These calculated values have been blurred a little, so none is exact

formula & symmetry & case & functional & result \\
\hline
α-Al2O3 & R-3c & first-neighbour pair formed by Zr occupying one Al site and the Y_Al substitutional defect & approximate HSE06 & association energy for Y_Al(0) + Zr_Al(-1) → Y_Al–Zr_Al(-1) 0.34 eV \\
polar orthorhombic HfO2 & Pca21 & substitutional Sc on the Hf sublattice next to Ta replacing a Hf atom & approximate HSE06 & binding energy (positive if they attract) (Sc_Hf(-1) + Ta_Hf(0) → Sc_Hf–Ta_Hf(-1)) -0.16 eV \\
alpha-GaN & - & P-on-N substitution and a vacancy on the N sublattice on neighbouring sites & approximate HSE06 & binding energy (attraction positive) for P_N(0) + v_N(+3) → P_N–v_N(+3) -0.42 eV \\
4H-SiC & - & complex of P substituting for Si and the P_C substitutional defect at nearest-neighbour separation & approximate HSE06 & pair binding energy (P_C(+1) + P_Si(+1) + 2 e⁻ → P_C–P_Si(0)) 0.95 eV \\